We used a machine-learned model to estimate what the named method would give for every value below; these are not calculations or measurements. Some random noise has been added.

With exchange and correlation described by ML-r2SCAN meta-GGA, the impurity-modified work of separation for In(101) bonded to Mo-terminated SrMoO3(001) with 14.0 atoms/nm² of boron in between (remark: not checked against measurements) is 0.95 J m-2.
Within the ML-r2SCAN meta-GGA approximation, the work of separation for HfSi2(101) coated with NiAl(110), with chromium at 14.0 atoms per nm² at the boundary (remark: not checked against measurements) takes the value about 3.1 J m-2.
The table lists the ML-r2SCAN meta-GGA interfacial segregation energy for the magnesium-on-Si substitution at the interface of Hf on SiGe(100) (remark: an idealized interface) as -2.9 eV.
The neutral-interstitial binding energy for a dopant-vacancy complex of composition SeV in germanium with the chlorine interstitial attached, according to ML-HSE06 hybrid DFT, is 2.35 eV.
Applied to an extra tantalum atom between lattice sites at the interface of Si(110) with an overlayer of Er3Si5 (remark: an idealized interface), ML-r2SCAN meta-GGA gives the best-site segregation energy as -2.63 eV.
If ML-HSE06 hybrid DFT is used for W on In's site next to interstitial vanadium in bixbyite In2O3 (Ia-3), the resulting complex binding energy (neutral pair from neutral constituents, energy cost of separating the pair) is 0.0 eV.
Entry for the Ga3InV complex in diamond cubic silicon (Fd-3m): ML-HSE06 hybrid DFT cluster binding energy (isolated neutral vacancy and dopants minus the neutral cluster) = about 5.91 eV.
